Read every value below as a machine-learned estimate of what the stated method would give, not as a calculation or measurement. Some random noise has been added.

For vanadium on Si's site next to interstitial Pd in zinc-blende SiGe (F-43m, an ordered alloy), the binding energy (positive if they attract) (between neutral defects) at the estimated HSE06 level of theory is 1.1 eV.
We consider the interface between Au(001) and rock salt-type TiN(001) containing 1.0e15 atoms/cm² of Cl (remark: not checked against measurements), for which the estimated r²SCAN relaxed separation work is about 0.1 J/m².
Estimated HSE06 puts the Eb for neutral defects (energy cost of separating the pair) for an As-on-Ga substitution adjacent to a Hf interstitial in GaSb at 1.06 eV.
The estimated HSE06 result for the binding energy (positive if they attract) (between neutral defects) of a vacancy of Zr next to Mn on Zr's site in HfZrO4 (Pc, an ordered alloy) is about 1.7 eV.
Estimated HSE06 puts the E_bind (neutral defects, positive means attraction) for vanadium at an interstitial site paired with Nb at an interstitial site in cubic boron arsenide at 1.4 eV.
The estimated r²SCAN number for the relaxed separation energy per unit area of the Au(001)/CuAl2-type Ta₂B(101) interface after the addition of an amount of S equivalent to 1/4 ML (remark: not checked against measurements) is about 1.9 J/m².
Estimated r²SCAN dopant segregation energy (best interface site relative to the semiconductor interior, negative if the interface is preferred) for Na at an interstitial site placed at the NbNi₃-on-Si(111) interface (remark: an idealized interface): -1.6 eV.
Based on estimated r2SCAN+rVV10, the work of separation after relaxation for In(101) deposited over 1.1e15 Cl atoms per square centimetre on Hf-terminated orthorhombic perovskite-type SrHfO₃(101) (remark: this method failed a lab check: a work of adhesion's change between two substrates) is estimated at 0.7 J/m².
